Estimates, from a fitted model

ML-estimated direct bandgap [eV]:
Al0.91In1.09O3 = 4.66
CN$_{0.44}$O$_{0.56}$ = 3.82
Cs$_2$AgBiBr$_{2.09}$I$_{3.91}$ = 2.16
YAgO$_2$ (R-3m, No. 166) = 4.44
YbAsS$_4$ = 1.68
Sr$_5$Hf$_2$Mo$_2$N$_{10}$ = 2.08
Al1.02In1.96Ga1.02P0.8As3.2 = 1.58
NaYBr4 = 5.11
B$_{0.0156}$Si$_{0.0104}$Ge$_{0.966}$Sn$_{0.008}$ = 0.79
Eu3Tl2Ge2S8 = 2.04
BiP$_{0.6}$Sb$_{0.4}$S$_4$ = 1.91
Zn0.25Ni0.75C2O6 = 3.18
Rb$_6$As$_4$Se$_9$ = 2.13
BaTmCuSe$_3$ = 2.18
Hg$_{0.5}$Mn$_{0.5}$Se (F-43m, No. 216) = 0.98
Ge$_{0.8}$Sn$_{0.2}$O = 2.74
FeIO = 1.47
Ga$_6$P$_2$H$_{18}$AuCl$_3$ = 4.50
MoRe$_{0.01}$Se$_{1.99}$ = 1.45
Ag$_4$PdS$_4$ = 1.21
CdPt$_3$S$_7$ = 1.65
Cl$_7$KLu$_2$ = 6.87
Sr$_2$Ga$_7$O$_{11}$ = 4.78
Dy$_2$Se$_3$ = 1.48
Rb$_2$ZrO$_3$ = 5.28
KMgI$_3$ = 4.40
PrBiO$_3$ = 3.44
AlSb$_2$Se$_2$ICl$_4$ = 2.33
Ba$_2$SnGeAs$_4$ = 1.01
K2PdN2 = 1.87
Sn$_{0.9}$In$_{0.1}$S = 1.29
InFeNiO$_4$ = 2.55